ML estimates.

[ML-r2SCAN meta-GGA] Na6HfP4 (P21/c): hole mass = 1.7 m_e
[ML-r2SCAN+rVV10] CsLi2TlCl4 (P2/m): hole mass = 1.4 m_e
[ML-r2SCAN+U] W10Y6La4O35 (I4_1/a): hole mass = 5 m_e
[ML-r2SCAN+rVV10] C11H11FN2OS (P-1): hole mass = 9 m_e
[ML-r2SCAN meta-GGA] MoGd2Ra3O9 (P-3m1): hole mass = 2.2 m_e
[ML-r2SCAN+rVV10] Be12Li2RbSb3As6 (R-3c): hole mass = 0.4 m_e
[ML-r2SCAN meta-GGA] Ga3YN4 (Pmn2_1): hole mass = 2.0 m_e
[ML-r2SCAN+rVV10] Tl3Co(OH)12 (P21/c): hole mass = 9 m_e
[ML-r2SCAN+rVV10] PdTl2Li2BrCl11 (I-4): hole mass = 6 m_e
[ML-r2SCAN meta-GGA] Na2Rb7CsF10 (Fmmm): hole mass = 4 m_e
[ML-r2SCAN+rVV10] ScLaRb2S4 (P-3m1): hole mass = 1.3 m_e
[ML-r2SCAN+U] K2HfMo2O9 (Cm): hole mass = 7 m_e
[ML-r2SCAN meta-GGA] SnAs2S6 (R3): hole mass = 1.5 m_e
[ML-r2SCAN meta-GGA] In2NaAgF6 (Fm-3m): hole mass = 4 m_e
[ML-r2SCAN meta-GGA] ZrSrBaO4 (I4mm): hole mass = 2.2 m_e
[ML-r2SCAN+rVV10] C9H13ClN2O2 (P1): hole mass = 8 m_e
[ML-r2SCAN+rVV10] C4H16N2O10 (P-1): hole mass = 14 m_e
[ML-r2SCAN meta-GGA] BeGaBO4 (R3): hole mass = 4 m_e
[ML-r2SCAN meta-GGA] RbFr2Al3F12 (P4/nmm): hole mass = 11 m_e
[ML-r2SCAN meta-GGA] Sr3Ti5Cd2O15 (Cc): hole mass = 4 m_e
[ML-r2SCAN meta-GGA] Mn2Li6ON2S (P4mm): hole mass = 2.3 m_e
[ML-r2SCAN+rVV10] C2H6AlF4N5 (Fdd2): hole mass = 6 m_e
[ML-r2SCAN meta-GGA] BaCa(CO3)2 (P21/c): hole mass = 5 m_e
[ML-r2SCAN meta-GGA] Mg5GdSr5NaO12 (P2_1/m): hole mass = 2.5 m_e
[ML-r2SCAN meta-GGA] Cs6Si2GeTe12 (Pnma): hole mass = 2.7 m_e
[ML-r2SCAN+rVV10] Ba3InBi3 (P63/m): hole mass = 0.6 m_e
[ML-HSE06 hybrid DFT] KNa2Li6FeGe2O10 (P-1): hole mass = 12 m_e
[ML-r2SCAN+rVV10] Pb2PaNa2RbSe6 (C2): hole mass = 1.1 m_e
[ML-r2SCAN meta-GGA] Tb2Zr2O7 (Fd-3m): hole mass = 1.4 m_e
[ML-r2SCAN+rVV10] C20H11BrN2O3 (P-1): hole mass = 8 m_e
[ML-r2SCAN meta-GGA] RbGaH3 (P-1): hole mass = 2.1 m_e
[ML-r2SCAN+rVV10] KCsS (P4/nmm): hole mass = 2.6 m_e